Estimates only: a machine-learned model predicted what each named method would give, and no value below is a calculation or measurement. Some random noise has been added.

The ML-predicted HSE06 data give the pair binding energy (neutral charge states, negative if unbound) for substitutional Y on the Zn site and La on the Zn sublattice on neighbouring sites in zinc-blende ZnSe as 0.09 eV.
Based on ML-predicted r2SCAN, the segregation energy for the VRh/Si(001) interface with an extra Pd atom between lattice sites (remark: an idealized interface) is estimated at -1.30 eV.
The entry for an overlayer of In(101) on TiSi(210) (FeB structure) with Zr at a coverage of 1.07 ML at the buried interface (remark: this method has passed no lab check, and failed one on pairs that react) records the ML-predicted r2SCAN+rVV10 relaxed work of separation as about 2.6 J/m².
For the Ag_Ge substitutional defect directly beside a single W interstitial in SiGe, ordered as zinc blende (the real alloy is random) (remark: all defects neutral), the defect-defect binding energy expected from ML-predicted HSE06 is about 1.76 eV.
We consider the Mo(110)/polar orthorhombic hafnia-type HfO2(100) interface with 1.3e15 atoms/cm² of S (remark: this method failed a lab check: a work of adhesion's change between two substrates), for which the ML-predicted r2SCAN+rVV10 relaxed film-substrate work of separation is about 0.6 J/m2.
According to ML-predicted r2SCAN, the segregation energy for S substituting for Si at the Si(111) face beneath a layer of Y (remark: an idealized interface) equals about -5.5 eV.
At the ML-predicted r2SCAN level, the interface segregation energy for one Ag atom in an interstitial position at the Pt2Si/SiGe(110) interface (remark: an idealized interface) is -2.32 eV.
The ML-predicted r2SCAN+rVV10 result for the relaxed adhesion energy (work per area to split the interface, minimized over which surface keeps the impurity) of the TiN(001)/quartz-type SiO2(0001) interface with N at an areal density of 10.7 nm^-2 (remark: this method failed a lab check: a work of adhesion's change between two substrates) is about 0.4 J/m2.
For reference, the ML-predicted r2SCAN relaxed interfacial work of separation for a film of In(101) on baddeleyite-type ZrO2(111) with 4.0 atoms/nm² of F at the interface (remark: not checked against measurements) is 1.0 J/m².
Q: What is the ML-predicted r2SCAN work of separation (relaxed separated slabs minus the joined interface, per unit area, with the impurity on its preferred side) for the Cr(110)/TiB(101) (FeB structure) junction incorporating F at 7.2 atoms per nm² (remark: not checked against measurements)? A: about 1.2 J/m2.
For one B atom in an interstitial position and a substitutional W atom on neighbouring sites in germanium, we find the ML-predicted HSE06 binding energy (cost of moving the two defects far apart, all species neutral) to be 2.15 eV.
The ML-predicted r2SCAN number for the best-site segregation energy (interface minus semiconductor interior) of Sn substituting for Si at an interface site in the Pd5In3/Si(111) stack (remark: an idealized interface) is -0.2 eV.
We report the ML-predicted HSE06 interstitial-to-cluster binding energy for C at an interstitial site trapped by a vacancy decorated with three B on adjacent substitutional sites in Si (Fd-3m) (remark: all defects neutral) as 3.88 eV.
The stepwise interstitial binding energy that ML-predicted HSE06 assigns to an interstitial Cu atom attached to the vacancy-dopant cluster Mg4V in silicon (remark: all defects neutral) is 2.06 eV.
For reference, the ML-predicted r2SCAN relaxed interfacial work of separation for Al(111) on B-ended AlB2(0001) (aluminium diboride structure) with C at 0.62 monolayer coverage where the two meet (remark: not checked against measurements) is 1.2 J/m2.
Within the ML-predicted HSE06 approximation, the pairing energy (isolated neutral defects minus neutral pair, positive if bound) for the As-on-Ge substitution and an extra Au atom between lattice sites in adjacent positions in the germanium lattice takes the value 0.4 eV.
